Estimates, from a fitted model

Columns: ML-estimated refractive index; ML-estimated thermal conductivity k [W/(m K)]; ML-estimated Debye temperature [K]
Nb0.4Ta0.6BO4 (I4_1/amd), 2.23, 14.3, 718
Ca2FeCuSO3, 2.39, 3.90, 417
RbTiNO5, 1.83, 1.51, 376
BaCu(CO3)2 (R-3), 1.73, 2.32, 325
Na2CeN2, 2.61, 6.3, 412
Ho2Ti5O13, 2.28, 2.10, 529
ZnPIrF11, 1.46, 1.42, 228
Hf0.4Y0.6O1.893, 1.99, 3.06, 495
KHoSe2, 2.32, 2.80, 237
CaH2SeO5, 1.63, 1.91, 399
Tl2CdS4N4, 2.39, 1.22, 170
Nd0.5Ho1.5ZnIrO6, 1.66, 2.58, 360
K0.89Na0.11FeSe2O8, 1.79, 2.61, 319
FeH12K2S2Se14, 2.28, 0.88, 172
N2H8SeCl6, 1.76, 0.97, 215
Cs2Mg2Se3O12 (P2_13), 1.61, 1.57, 303